These calculated values have been blurred a little, so none is exact

1. ferroelectric orthorhombic HfO2, complex of Sr on the Hf site and a H_i interstitial: approximate HSE06 binding energy (positive if they attract) (Fermi level at the conduction band's bottom) 0.52 eV